Q: What does ML-r2SCAN meta-GGA give for Pt3Pb on SiGe(001)?
A: The interface energy is -1.8 J/m².

Task: estimate the ML-r2SCAN meta-GGA result for a Co2Si contact on Si(110), with Ge segregation.
Answer: interface energy 0.6 J/m²

Q: What does ML-r2SCAN meta-GGA give for a MgEr contact on GaP(001)?
A: The interface energy is -1.7 J/m².

Q: What does ML-r2SCAN meta-GGA give for a Ca2In contact on 4H-SiC(000-1)?
A: The interface energy is 1.4 J/m².

Q: What does ML-r2SCAN meta-GGA give for CaSi on ZnO(10-10)?
A: The interface energy is -2.4 J/m².

Task: estimate the ML-r2SCAN meta-GGA result for a NiSb2 contact on 3C-SiC(001).
Answer: interface energy 1.7 J/m²

Q: What does ML-r2SCAN meta-GGA give for a MgAg contact on InGaP2(001)?
A: The interface energy is 0.3 J/m².

Q: What does ML-r2SCAN meta-GGA give for a MoPt2Si3 contact on Si(110), with Pd segregation?
A: The interface energy is 0.5 J/m².

Q: What does ML-r2SCAN meta-GGA give for a PdTe2 contact on H-terminated diamond(001)?
A: The interface energy is 0.8 J/m².

Task: estimate the ML-r2SCAN meta-GGA result for a Mo2N contact on AlGaSb2(001).
Answer: interface energy 0.8 J/m²

Q: What does ML-r2SCAN meta-GGA give for a Cr contact on ZnTe(001)?
A: The interface energy is 2.0 J/m².

Task: estimate the ML-r2SCAN meta-GGA result for a NbCrN contact on Ge(001).
Answer: interface energy 0.6 J/m²

Task: estimate the ML-r2SCAN meta-GGA result for Y5Si3 on GaAs(001).
Answer: interface energy -1.1 J/m²

Q: What does ML-r2SCAN meta-GGA give for a CuGa2 contact on β-Ga2O3(100)?
A: The interface energy is 1.3 J/m².

Task: estimate the ML-r2SCAN meta-GGA result for a La2Sn5 contact on AlGaN2(000-1).
Answer: interface energy 1.2 J/m²

Q: What does ML-r2SCAN meta-GGA give for a La4Rh3 contact on ZnTe(110)?
A: The interface energy is -1.2 J/m².